Machine-learning estimates, not calculations

crystal & symmetry & system & functional & remark & result \\
\hline
3C-SiC & F-43m & N substituting for C adjacent to a single Pt atom replacing C & surrogate HSE06 & shallow levels aren't counted & distance of the +2/+1 level below the conduction band 1.44 eV \\
tetragonal SrTiO3 & I4/mcm & complex of Cu on the Ti site and interstitial Co & ML-estimated HSE06 & shallow levels aren't counted & ε(-2/-3) measured down from the conduction band edge 0.02 eV \\